# Neural-network predictions (not simulated directly)

## amorphous Al48B28Si24 oxynitride with 35% N
ML-r2SCAN+rVV10 results
remark: a learned potential made the glass
elastic modulus (E): 140 GPa